Estimates for ideal, clean interfaces

estimated r²SCAN+rVV10 predicts that the rhombohedral La4Ti3O12(0001)/cubic MgAl2O4(111) interface has a work of separation (WoS) of 2.99 J m⁻².
estimated r²SCAN+rVV10 gives the hexagonal CdS(10-10)/α-BaCu2S2(100) interface a work of separation (WoS) of 0.92 J m⁻².
estimated r²SCAN+rVV10 gives the cubic DyH2(110)/chalcopyrite CuInTe2(110) interface (remark: this method failed a lab check: work of separation) a work of separation (WoS) of 1.22 J m⁻².
estimated r²SCAN+rVV10 gives the trigonal TiTe2(0001)/wurtz-kesterite Ag2ZnSiS4(010) interface (remark: this method failed a lab check: work of separation) a work of separation (WoS) of 0.32 J m⁻².
estimated r²SCAN+rVV10 predicts that Os(0001) in contact with ZrO2(210) (polar orthorhombic hafnia structure) (remark: this method failed a lab check: a work of adhesion's change between two substrates) has an interfacial cleavage energy of 1.93 J m⁻².
estimated r²SCAN+rVV10 gives Cmcm BaPd(010) on Im-3m V(100) a work of separation (WoS) of 1.62 J m⁻².
estimated r²SCAN+rVV10 predicts that Cu3Au(111) in contact with Zr-ended CaZrO3(010) (orthorhombic perovskite type) (remark: this method failed a lab check: a work of adhesion's change between two substrates) has an interfacial cleavage energy of 1.16 J m⁻².
estimated r²SCAN+rVV10 gives P-421c Pd4Se(100) on Pm-3m TiIr3(100) a work of separation (WoS) of 5.21 J m⁻².
estimated r²SCAN+rVV10 gives the fcc Ag(100)/cubic Cs2TeCl6(100) interface (remark: this method failed a lab check: work of separation) a work of separation (WoS) of 0.27 J m⁻².
estimated r²SCAN+rVV10 predicts that the tetragonal TiH2(112)/bcc Mo(111) interface has a work of separation (WoS) of 3.33 J m⁻².
estimated r²SCAN+rVV10 predicts that the cubic GeTe(100)/cubic HfO2(111) interface has a work of separation (WoS) of 0.46 J m⁻².
estimated r²SCAN+rVV10 predicts that the fcc Ag(100)/orthorhombic PdSi(011) interface has a work of separation (WoS) of 2.14 J m⁻².
estimated r²SCAN+rVV10 predicts that Pt3Sn(111) in contact with Na2O(111) (antifluorite type) (remark: this method failed a lab check: a work of adhesion's change between two substrates) has an interfacial cleavage energy of 0.79 J m⁻².
estimated r²SCAN+rVV10 predicts that the cubic Fe(110)/antiperovskite Ti3AlN(110) interface has a work of separation (WoS) of 4.65 J m⁻².
estimated r²SCAN+rVV10 gives P21212 Pd7Se4(100) on I4/mmm TiGa3(001) a work of separation (WoS) of 2.88 J m⁻².
estimated r²SCAN+rVV10 gives I4/mmm K2HgO2(001) on P4/nmm LaCuOSe(102) a work of separation (WoS) of 0.59 J m⁻².
estimated r²SCAN+rVV10 predicts that Li(110) on MoB2(10−14) (rhombohedral MoB2 structure) (remark: this method has passed no lab check, and failed one on pairs that react) has an interfacial cleavage energy of 2.47 J m⁻².
estimated r²SCAN+rVV10 gives the tetragonal AuI(001)/cubic SnTe(100) interface a work of separation (WoS) of 0.25 J m⁻².
estimated r²SCAN+rVV10 predicts that Fdd2 Y3Ge5(010) on Fm-3m CoSi2(110) has a work of separation (WoS) of 2.18 J m⁻².
estimated r²SCAN+rVV10 gives the cubic LaZn(100)/tetragonal SrNb4O6(001) interface a work of separation (WoS) of 2.3 J m⁻².
estimated r²SCAN+rVV10 gives the perovskite Ti3AlC(100)/antiperovskite Ti3InN(111) interface a work of separation (WoS) of 3.55 J m⁻².
estimated r²SCAN+rVV10 gives the bcc Mo(110)/orthorhombic ZrTe5(021) interface a work of separation (WoS) of 2.15 J m⁻².
estimated r²SCAN+rVV10 gives the tetragonal ZnCN2(110)/orthorhombic Ba2ZnAs2(110) interface a work of separation (WoS) of 0.73 J m⁻².
estimated r²SCAN+rVV10 gives P4/nmm HfSiS(001) on Pm-3m SrMg(100) a work of separation (WoS) of 1.1 J m⁻².
estimated r²SCAN+rVV10 gives the orthorhombic HfSi2(021)/tetragonal CuInSe2(101) interface (remark: this method failed a lab check: work of separation) a work of separation (WoS) of 1.03 J m⁻².
estimated r²SCAN+rVV10 gives the cubic V3Sb(111)/monoclinic V2O5(001) interface (remark: this method failed a lab check: work of separation) a work of separation (WoS) of 4.27 J m⁻².
estimated r²SCAN+rVV10 predicts that the perovskite SrBiO3(010)/tetragonal MnO2(110) interface has a work of separation (WoS) of 2.25 J m⁻².
estimated r²SCAN+rVV10 predicts that Pm-3m VTc(111) on P63/mmc Ho(10-10) has a work of separation (WoS) of 3.87 J m⁻².
estimated r²SCAN+rVV10 predicts that R-3m PtCoO2(01-12) on I-42d ZnSnAs2(110) (remark: this method failed a lab check: work of separation) has a work of separation (WoS) of 1.49 J m⁻².
estimated r²SCAN+rVV10 gives the orthorhombic Pt2Ge3(100)/orthorhombic KAuO2(001) interface (remark: this method failed a lab check: work of separation) a work of separation (WoS) of 0.41 J m⁻².
estimated r²SCAN+rVV10 gives the tetragonal TiAl(001)/cubic ZnS(110) interface (remark: this method failed a lab check: work of separation) a work of separation (WoS) of 2.81 J m⁻².
estimated r²SCAN+rVV10 predicts that I41/a BaMoO4(001) on P-4m2 Ga2AsP(001) [zincblende (100)] has a work of separation (WoS) of 0.85 J m⁻².